Q: What does ML-r2SCAN give for Gd2O6Se (space group C2/c, #15)?
A: The isotopically pure average lattice thermal conductivity at 300 K (r2SCAN, BTE) is 3.5 W/(m·K).

Q: What does ML-r2SCAN give for C10H10ClNO3 (space group P21) (at 300 K)?
A: The lattice thermal conductivity without isotope scattering is 1.34 W/(m·K).

Q: What does ML-r2SCAN give for BeLi2SiS4 (space group I-42m, #121) (at a temperature of 300 K)?
A: The lattice thermal conductivity without isotope scattering is 19.3 W/(m·K).

Task: estimate the ML-r2SCAN result for Ga15Y3La2O30 (space group P-1, #2) (at a temperature of 300 K).
Answer: lattice thermal conductivity without isotope scattering 2.56 W/(m·K)

Task: estimate the ML-r2SCAN+U result for Cr3B7O13Br (space group P1) (at 300 K).
Answer: lattice thermal conductivity without isotope scattering 7.0 W/(m·K)

Q: What does ML-r2SCAN+U give for TaZrCrO6 (space group P4_2nm, #102) (at a temperature of 300 K)?
A: The lattice thermal conductivity without isotope scattering is 9.6 W/(m·K).

Task: estimate the ML-r2SCAN+rVV10 result for K2O (space group Fm-3m, #225) (at a temperature of 300 K).
Answer: lattice thermal conductivity without isotope scattering 4.9 W/(m·K)

Task: estimate the ML-r2SCAN result for Th2BiAcO4 (space group P4/mmm, #123) (temperature: 300).
Answer: isotopically pure average lattice thermal conductivity at 300 K (r2SCAN, BTE) 6.4 W/(m·K)

Q: What does ML-r2SCAN give for MoZn2O4 (space group P4_322, #95)?
A: The isotopically pure average lattice thermal conductivity at 300 K (r2SCAN, BTE) is 4.7 W/(m·K).

Q: What does ML-r2SCAN give for AcCsO2 (space group P6_3/mmc, #194) (at a temperature of 300 K)?
A: The lattice thermal conductivity without isotope scattering is 3.9 W/(m·K).

Task: estimate the ML-r2SCAN result for Be7CN6 (space group P-4m2) (temperature: 300).
Answer: isotopically pure average lattice thermal conductivity at 300 K (r2SCAN, BTE) 45 W/(m·K)

Q: What does ML-r2SCAN+rVV10 give for Cd3Cs2Te4 (space group P2/c, #13)?
A: The isotopically pure average lattice thermal conductivity at 300 K (r2SCAN, BTE) is 0.40 W/(m·K).

Q: What does ML-r2SCAN give for Bi4PbSi5O18 (space group Pm, #6) (at a temperature of 300 K)?
A: The lattice thermal conductivity without isotope scattering is 1.38 W/(m·K).

Task: estimate the ML-r2SCAN result for AlLi3Rb2O4 (space group Ibam, #72) (at a temperature of 300 K).
Answer: lattice thermal conductivity without isotope scattering 3.09 W/(m·K)

Q: What does ML-r2SCAN+rVV10 give for NpLaCs2Se4 (space group P-3m1, #164)?
A: The isotopically pure average lattice thermal conductivity at 300 K (r2SCAN, BTE) is 2.47 W/(m·K).

Task: estimate the ML-r2SCAN result for CuKF6 (space group C2/m, #12) (at a temperature of 300 K).
Answer: lattice thermal conductivity without isotope scattering 1.26 W/(m·K)

Task: estimate the ML-r2SCAN result for BaTi4Ta6O24 (space group P3_121, #152) (at a temperature of 300 K).
Answer: lattice thermal conductivity without isotope scattering 1.80 W/(m·K)

Task: estimate the ML-r2SCAN+rVV10 result for ScYLa2Se3S3 (space group P2_1/c, #14) (temperature: 300).
Answer: isotopically pure average lattice thermal conductivity at 300 K (r2SCAN, BTE) 1.73 W/(m·K)

Q: What does ML-r2SCAN+rVV10 give for WAg2Se4 (space group P-42m, #111) (at a temperature of 300 K)?
A: The lattice thermal conductivity without isotope scattering is 1.76 W/(m·K).

Q: What does ML-r2SCAN+rVV10 give for Ga2TeSe2 (space group I41md) (at 300 K)?
A: The lattice thermal conductivity without isotope scattering is 3.16 W/(m·K).

Q: What does ML-r2SCAN give for ZnLi2GeS4 (space group Pmn2_1, #31) (temperature: 300)?
A: The isotopically pure average lattice thermal conductivity at 300 K (r2SCAN, BTE) is 9.6 W/(m·K).

Task: estimate the ML-r2SCAN+rVV10 result for Cd3PI3 (space group I4_132, #214) (at a temperature of 300 K).
Answer: lattice thermal conductivity without isotope scattering 0.49 W/(m·K)

Task: estimate the ML-r2SCAN result for ZnGe2B2O8 (space group P-1, #2) (at a temperature of 300 K).
Answer: lattice thermal conductivity without isotope scattering 10.6 W/(m·K)

Task: estimate the ML-r2SCAN+rVV10 result for ordered AgCd0.5Zn1.5GaTe4 (space group P-4, #81) (temperature: 300).
Answer: isotopically pure average lattice thermal conductivity at 300 K (r2SCAN, BTE) 2.72 W/(m·K)